Estimated by a model fitted to DFT

## monoclinic HfO2 [P21/c], interstitial Cr next to interstitial H
ML-estimated DFT-HSE06 results
binding energy (positive if they attract) (between neutral defects): 2.16 eV

## alpha-Al2O3, Sc-on-Al substitution adjacent to a Sn-on-Al substitution
surrogate DFT-HSE06 results
binding energy (positive if they attract) (Sc_Al(-2) + Sn_Al(-1) → Sc_Al–Sn_Al(-3)): 0.64 eV

## 4H-SiC, In-on-C substitution adjacent to a Sb-on-C substitution
ML-estimated DFT-HSE06 results
binding energy (positive if they attract) (In_C(0) + Sb_C(+1) → In_C–Sb_C(+1)): 0.26 eV

## Si, Na interstitial adjacent to a Ni interstitial
ML-estimated DFT-HSE06 results
binding energy (positive if they attract) (between neutral defects): 0.06 eV

## beta-Ga2O3 [C2/m], Be interstitial adjacent to a N interstitial
surrogate DFT-HSE06 results
binding energy (positive if they attract) (Fermi level at the conduction band's bottom): 1.84 eV

## quartz (SiO2) [P3_221], K-on-Si substitution adjacent to a F interstitial
estimated DFT-HSE06 results
binding energy (positive if they attract) (K_Si(0) + F_i(0) → K_Si–F_i(0)): 2.99 eV

## ZnO, C-on-O substitution adjacent to a C-on-O substitution
surrogate DFT-HSE06 results
binding energy (positive if they attract) (C_O(0) + C_O(+1) → C_O–C_O(+1)): 2.74 eV

## wurtzite GaN [P63mc], Y on Ga's site next to a vacancy of N
ML-predicted DFT-HSE06 results
binding energy (positive if they attract) (Y_Ga(0) + v_N(-1) → Y_Ga–v_N(-1)): 0.94 eV